{"formula": "NaCu2Si2", "sg": "I4/mmm", "xc": "ML-r2SCAN", "estimated bandgap energy [eV]": 0.00}
{"formula": "Li₃TbTe₃", "sg": "R3̄, #148", "case": "(134̄1)-oriented surface", "xc": "ML-r2SCAN", "remark": "4f levels left out", "VBM depth below vacuum [eV]": 5.22}
{"formula": "CaCo₂O₄", "sg": "P4₁22, #91", "case": "(110)-oriented surface", "xc": "ML-r2SCAN", "VBM depth below vacuum [eV]": 4.27}
{"formula": "Ru(0001) deposited on IrO₂(100)", "xc": "ML-r²SCAN+rVV10", "remark": "this method failed a lab check", "reversible work per unit area to separate the interface into two free surfaces [J/m^2]": 3.44}
{"formula": "melt-quenched amorphous In₀.₇₃Te₀.₂₃As₀.₀₄", "xc": "ML-r²SCAN+rVV10", "remark": "a learned potential made the glass", "material density [g/cm^3]": 6.26}
{"formula": "Bi₆Te₂H₃S₄I₂Br", "sg": "Pmm2, #25", "xc": "ML-HSE06", "estimated bandgap energy [eV]": 1.30}
{"formula": "AgZn₂AlS₄", "sg": "I4̄2m, #121", "case": "Yb at the Ag position (Yb_Ag)", "xc": "ML-r²SCAN with HSE06 band edges", "remark": "further charges may be stable", "(1+/0) donor level above the valence band [eV]": 3.03}
{"formula": "KSbS2", "sg": "C2/c", "xc": "ML-PBEsol", "estimated bandgap energy [eV]": 1.36}
{"formula": "GaN–a-Pr₀.₈Si₀.₂O₁.₁₆N₀.₂₉ interface", "xc": "ML-r²SCAN with hybrid band edges", "remark": "a learned potential made the glass; this method failed a lab check; 4f levels left out", "CBO (barrier for electrons) [eV]": 1.43}
{"formula": "amorphous Bi62Pb38 oxide", "xc": "ML-r2SCAN", "remark": "a learned potential made the glass", "static relative permittivity": 21.8}
{"formula": "La2HfO4", "sg": "C2/m", "xc": "ML-r²SCAN+rVV10", "estimated bandgap energy [eV]": 0.00}
{"formula": "LaPt₃Zn₂", "sg": "P6/mmm, #191", "case": "neutral Zn vacancy (V_Zn), Zn-rich", "xc": "ML-r2SCAN", "formation energy [eV]": 1.48}